{"formula": "Ga3AgCu4La2", "sg": "P-4m2", "xc": "ML-DFT-r2SCAN", "maximum plasma energy ħω_p [eV]": 4.54}
{"formula": "W2ScSi3", "sg": "P4/mmm", "xc": "ML-DFT-r2SCAN", "maximum plasma energy ħω_p [eV]": 4.11}
{"formula": "Sn4PdBa3", "sg": "Immm", "xc": "ML-r²SCAN+rVV10", "maximum plasma energy ħω_p [eV]": 3.11}
{"formula": "Pt3Co3GaZnMg4", "sg": "P4/mmm", "xc": "ML-DFT-r2SCAN", "maximum plasma energy ħω_p [eV]": 4.54}
{"formula": "AuPt4Fe", "sg": "Fmm2", "xc": "ML-DFT-r2SCAN", "maximum plasma energy ħω_p [eV]": 6.11}
{"formula": "ZrVB3", "sg": "Cmcm", "xc": "ML-DFT-r2SCAN", "maximum plasma energy ħω_p [eV]": 3.81}
{"formula": "AuMgYb", "sg": "Pnma", "xc": "ML-DFT-r2SCAN", "maximum plasma energy ħω_p [eV]": 3.99}
{"formula": "Pt2Bi8Ti3Ta3Ba4", "sg": "P-4m2", "xc": "ML-DFT-r2SCAN", "maximum plasma energy ħω_p [eV]": 2.50}
{"formula": "AlCo4Y4", "sg": "C2/m", "xc": "ML-DFT-r2SCAN", "maximum plasma energy ħω_p [eV]": 2.29}
{"formula": "Y2Hf2Si2N", "sg": "I4/mmm", "xc": "ML-DFT-r2SCAN", "maximum plasma energy ħω_p [eV]": 3.21}
{"formula": "IrRh2Al4", "sg": "Cmmm", "xc": "ML-DFT-r2SCAN", "maximum plasma energy ħω_p [eV]": 5.59}
{"formula": "AuSnIn8Mg30", "sg": "R-3m", "xc": "ML-DFT-r2SCAN", "maximum plasma energy ħω_p [eV]": 5.12}
{"formula": "Zn6IrRhCa2", "sg": "R-3m", "xc": "ML-DFT-r2SCAN", "maximum plasma energy ħω_p [eV]": 3.85}
{"formula": "AgPt5Mg4", "sg": "P4/mmm", "xc": "ML-DFT-r2SCAN", "maximum plasma energy ħω_p [eV]": 6.98}
{"formula": "Ir2Cu20GaY10", "sg": "Pm", "xc": "ML-DFT-r2SCAN", "maximum plasma energy ħω_p [eV]": 3.27}
{"formula": "La4YTmIr2", "sg": "Pnma", "xc": "ML-DFT-r2SCAN", "maximum plasma energy ħω_p [eV]": 2.21}
{"formula": "CoRh2P", "sg": "I4/mmm", "xc": "ML-DFT-r2SCAN", "maximum plasma energy ħω_p [eV]": 5.62}
{"formula": "Sr6Ca4TaTi3Ir12Au2", "sg": "P4/mmm", "xc": "ML-DFT-r2SCAN", "maximum plasma energy ħω_p [eV]": 3.39}
{"formula": "Sn2Nb2Ce3Na5O12", "sg": "P4/mmm", "xc": "ML-r²SCAN+U", "maximum plasma energy ħω_p [eV]": 1.99}
{"formula": "Si2FeCoRh4B2", "sg": "P4/mbm", "xc": "ML-DFT-r2SCAN", "maximum plasma energy ħω_p [eV]": 2.78}
{"formula": "Sr2AgZn3Ni4", "sg": "P-4m2", "xc": "ML-DFT-r2SCAN", "maximum plasma energy ħω_p [eV]": 3.86}
{"formula": "Cu2MgSr", "sg": "P63/mmc", "xc": "ML-DFT-r2SCAN", "maximum plasma energy ħω_p [eV]": 6.23}
{"formula": "Hf2TaInB", "sg": "P4/mmm", "xc": "ML-DFT-r2SCAN", "maximum plasma energy ħω_p [eV]": 3.83}
{"formula": "Pu5Ge2As2", "sg": "Cmce", "xc": "ML-r²SCAN+rVV10", "maximum plasma energy ħω_p [eV]": 1.09}